ML estimates for materials that may not exist

Task: estimate the ML-DFT (r2SCAN) result for Na$_2$TcH$_9$ [P$\bar{6}$2m].
Answer: effective mass (holes) 4.5 mₑ

Q: What does ML-DFT (r2SCAN) give for amorphous Ni90Al10 (remark: a learned potential made the glass)?
A: The density is 8.39 g/cm^3.